ML-r2SCAN predicts that Zn₁₅AsTe₆S₁₀ [Pnnm, No. 58] has an electronic permittivity by r2SCAN of 7.33. ML-r2SCAN predicts that Ge₂SiAs₂ [C2/m, No. 12] has an electronic permittivity of 12.1. ML-r2SCAN gives CsMg5H11 [P1] an electronic permittivity by r2SCAN of 3.44. ML-r2SCAN predicts that Tl₂Zr(BO₃)₂ [I4₁/acd, No. 142] has an electronic permittivity of 4.15. ML-r2SCAN predicts that Li₆TiNbCuO₈ [Cmc2₁, No. 36] has an electronic permittivity by r2SCAN of 3.99. ML-r2SCAN gives NaLi₂GaP₂O₈ [P1̄, No. 2] an electronic permittivity of 2.52. ML-r2SCAN predicts that WS₃F₂₄ [P1̄, No. 2] has an electronic permittivity by r2SCAN of 1.99. ML-r2SCAN predicts that GeSr2(SiO4)2 [R-3m] has an electronic permittivity by r2SCAN of 3.01. ML-r2SCAN gives Ag2BeSiSe4 [P-1] an electronic permittivity by r2SCAN of 6.78. ML-r2SCAN gives CsTlBr4 [I41/a] an electronic permittivity by r2SCAN of 3.36. ML-r2SCAN predicts that Ga₃W(NO₂)₄(NO₃)₁₆ [P1, No. 1] has an electronic permittivity of 2.92. ML-HSE06 gives NiHg₄O₅ [P2₁, No. 4] an electronic permittivity of 5.37. ML-HSE06 predicts that Al2ZnCdP2S2 [P21212] has an electronic permittivity of 6.19. ML-r²SCANh gives K₂LiSb₃O₉ [Pn3̄, No. 201] an electronic permittivity of 3.10. ML-r2SCAN gives Cu3TaTe2S2 [Cmm2] an electronic permittivity of 7.15. ML-r2SCAN gives Na₂BiScSe₄ [P2/c, No. 13] an electronic permittivity of 7.73.